Wherever a method is named below, the value is a machine-learned estimate of what it would give, not a calculation or measurement. Some random noise has been added.

Turning to interstitial Ni at the interface between NiSi (MnP type) and Ge(111) (remark: an idealized interface), the estimated r2SCAN meta-GGA dopant segregation energy amounts to -1.8 eV.
At the estimated r²SCAN+rVV10 level, the separation energy per unit area (after relaxation, impurity kept on the side that minimizes the energy) for Sb(0001) bonded to Ta2O5(100) with C at 3.7 atoms per nm² in between (remark: this method failed a lab check: a work of adhesion's change between two substrates) is about 0.33 J m-2.
Estimated HSE06 hybrid DFT predicts the overall cluster binding energy (all species neutral, positive when more stable than the fully separated parts) for a monovacancy with two As and two B substituted in its first shell in diamond cubic Si to be 5.1 eV.
We report the estimated HSE06 hybrid DFT pair binding energy (positive if bound) for neutral defects for a molybdenum–chlorine defect pair ($\mathrm{Mo_{i}}$–$\mathrm{Cl_{As}}$) in gallium arsenide (GaAs) as 0.6 eV.
The total vacancy-dopant binding energy obtained with estimated HSE06 hybrid DFT for the vacancy-centred Se3GeV cluster in diamond cubic Si (Fd-3m) (remark: all defects neutral) is 8.26 eV.
The estimated HSE06 hybrid DFT value of the association energy for neutral pair from neutral constituents (energy cost of separating the pair) for a nearest-neighbor Nb_Al–Crᵢ pair in Al1 N1 is 1.1 eV.
Within the estimated HSE06 hybrid DFT approximation, the pairing energy (neutral defects, positive = bound) for C on O's site next to Y on Ge's site in rutile GeO2 (P42/mnm) takes the value about 0.48 eV.
Estimated r2SCAN meta-GGA | the interface between W(110) and NbC(110) containing 7.1 atoms of O per square nanometre (remark: not checked against measurements) | work of separation (relaxed separated slabs minus the joined interface, per unit area, with the impurity on its preferred side) | about 1.96 J m-2
Result for interstitial C next to interstitial Li in rutile GeO2 (P42/mnm), estimated HSE06 hybrid DFT level, binding energy (positive if they attract) (between neutral defects): 1.6 eV.
Evaluating the Eb (positive if bound) for neutral defects for the Al_Zn–B_i pair in zinc-blende ZnSe (F-43m, no. 216) with estimated HSE06 hybrid DFT gives 0.98 eV.
In the case of B-terminated ScB2(11-21) coated with W(110), with C at 2.4 atoms per nm² at the boundary (remark: this method has passed no lab check, and failed one on pairs that react), the work of adhesion (energy per area to part the interface into relaxed surfaces, leaving the impurity where the energy is lower) from estimated r²SCAN+rVV10 is about 5.0 J m-2.
The short answer is that the estimated r²SCAN+rVV10 work of adhesion (energy per area to part the interface into relaxed surfaces, leaving the impurity where the energy is lower) for the Ag(111)/Ti-terminated Ti5Si3(0001) interface with 4.2 Cl atoms per square nanometre (remark: this method has passed no lab check, and failed one on pairs that react) is 0.9 J m-2.
Using estimated HSE06 hybrid DFT, we find that the association energy (> 0 is attractive) for neutral defects for a chromium-on-lanthanum substitution complexed with a tungsten-on-lanthanum substitution in A-lanthanum sesquioxide is 0.2 eV.
The estimated r2SCAN meta-GGA result for the interface segregation energy (lowest-energy interface site minus semiconductor bulk site) of substitutional S at the interface that Si(100) forms with ZrNi3 (remark: an idealized interface) is -2.5 eV.
